Estimates from a network trained on simulations

TiSe2–monolayer BiOCl interface by ML-r²SCAN+rVV10 => unrelaxed work of adhesion 0.22 J/m2
Hf (0001)–monolayer arsenene interface by ML-r²SCAN+rVV10 => unrelaxed work of adhesion 3.54 J/m2
Pd (110)–monolayer BiOBr interface by ML-r²SCAN+rVV10 => unrelaxed work of adhesion 0.84 J/m2
Ag (111)–monolayer WSi2N4 interface by ML-r²SCAN+rVV10 => unrelaxed work of adhesion 0.45 J/m2
ZrSiSe–monolayer MoSe2 interface by ML-r²SCAN+rVV10 => unrelaxed work of adhesion 0.29 J/m2
Ta2Se–monolayer TiS3 interface by ML-r²SCAN+rVV10 => unrelaxed work of adhesion 0.44 J/m2
monolayer MoS2 on Pt(111) by ML-r²SCAN+rVV10 => unrelaxed work of adhesion 1.22 J/m2
monolayer InSe on Mo(110) by ML-r²SCAN+rVV10 => unrelaxed work of adhesion 4.13 J/m2
NiTe2–monolayer GeS interface by ML-r²SCAN+rVV10 => unrelaxed work of adhesion 0.36 J/m2
Ni (100)–monolayer BiOBr interface by ML-r²SCAN+rVV10 => unrelaxed work of adhesion 0.70 J/m2
Cu (110)–monolayer SnSe interface by ML-r²SCAN+rVV10 => unrelaxed work of adhesion 1.56 J/m2
VN (100)–monolayer GaSe interface by ML-r²SCAN+rVV10 => unrelaxed work of adhesion 0.44 J/m2
monolayer h-BN on TiSe2 by ML-r²SCAN+rVV10 => unrelaxed work of adhesion 0.26 J/m2
Mo (111)–monolayer SnSe2 interface by ML-r²SCAN+rVV10 => unrelaxed work of adhesion 6.47 J/m2
TiN (100)–monolayer GaSe interface by ML-r²SCAN+rVV10 => unrelaxed work of adhesion 0.59 J/m2
Cd (10-10)–monolayer ZrNCl interface by ML-r²SCAN+rVV10 => unrelaxed work of adhesion 0.29 J/m2
AuAl2 (111)–monolayer GaTe interface by ML-r²SCAN+rVV10 => unrelaxed work of adhesion 0.44 J/m2
monolayer GaSe on Ni(111) by ML-r²SCAN+rVV10 => unrelaxed work of adhesion 0.93 J/m2
monolayer α-In2Se3 (tetrahedral In down) on Nb(110) by ML-r²SCAN+rVV10 => unrelaxed work of adhesion 5.50 J/m2
Au (111)–monolayer GaSe interface by ML-r²SCAN+rVV10 => unrelaxed work of adhesion 0.50 J/m2
monolayer GeSe on W(100) by ML-r²SCAN+rVV10 => unrelaxed work of adhesion 5.16 J/m2
As (0001)–monolayer HfS2 interface by ML-r²SCAN+rVV10 => unrelaxed work of adhesion 0.28 J/m2
Sc (0001)–monolayer BiOI interface by ML-r²SCAN+rVV10 => unrelaxed work of adhesion 1.22 J/m2
monolayer SnSe on Zn(10-10) by ML-r²SCAN+rVV10 => unrelaxed work of adhesion 0.57 J/m2
Pd (111)–monolayer antimonene interface by ML-r²SCAN+rVV10 => unrelaxed work of adhesion 2.09 J/m2
TiC (100)–monolayer ZrSe2 interface by ML-r²SCAN+rVV10 => unrelaxed work of adhesion 0.54 J/m2
Mo (110)–monolayer ZrS2 interface by ML-r²SCAN+rVV10 => unrelaxed work of adhesion 2.50 J/m2
Pb (110)–monolayer MoSSe (S side down) interface by ML-r²SCAN+rVV10 => unrelaxed work of adhesion 0.48 J/m2
Al (100)–monolayer SnS2 interface by ML-r²SCAN+rVV10 => unrelaxed work of adhesion 7.55 J/m2
monolayer PtS2 on Rh(110) by ML-r²SCAN+rVV10 => unrelaxed work of adhesion 2.28 J/m2
Zn (10-10)–monolayer PtTe2 interface by ML-r²SCAN+rVV10 => unrelaxed work of adhesion 0.53 J/m2
Au (110)–monolayer HfS2 interface by ML-r²SCAN+rVV10 => unrelaxed work of adhesion 0.72 J/m2